Neural-network predictions for possibly hypothetical materials (not calculations).

crystal	theory	valence offset (film less substrate) [eV]
cubic LiI(110) on a tetragonal MgAs4(100) substrate	ML-r2SCAN+rVV10 with HSE06 band edges	-1.5
tetragonal MgF2(100) on a SiC(110) [F-43m] substrate	ML-r2SCAN+rVV10 with HSE06 band edges	-5.7
cubic GaP(110) on a SiC(100) [F-43m] substrate	ML-r2SCAN+rVV10 with HSE06 band edges	0.9
cubic SrF2(110) on a rhombohedral Ba2NF(10-14) substrate	ML-r2SCAN+rVV10 with HSE06 band edges	-5.8
tetragonal Bi2O2Te(101) on a hexagonal WSe2(0001) substrate	ML-r2SCAN+rVV10 with HSE06 band edges	0.8
rhombohedral GaGeTe(0001) on a tetragonal ZrSiO4(100) substrate	ML-r2SCAN+rVV10 with HSE06 band edges	4.3
F-43m BAs(110) on I-42d CuGaSe2(110)	ML-r2SCAN+rVV10 with HSE06 band edges	0.5
orthorhombic Te2SO7(110) on a trigonal SiO2(10-10) substrate, lattice match 3	ML-r2SCAN+rVV10 with HSE06 band edges	1.8
cubic ScPtSb(110) on a trigonal Ag2BaS2(0001) substrate	ML-r2SCAN+rVV10 with HSE06 band edges	1.8
tetragonal Ag2BaGeS4(001) on a cubic ZnGa2O4(100) substrate, lattice match 2	ML-r2SCAN+rVV10 with HSE06 band edges	3.1
tetragonal Ca4Sb2O(001) on an orthorhombic CaBr2(010) substrate	ML-r2SCAN+rVV10 with HSE06 band edges	3.4
cubic BaZrO3(110) on a cubic YNiBi(100) substrate	ML-r2SCAN+rVV10 with HSE06 band edges	-4.1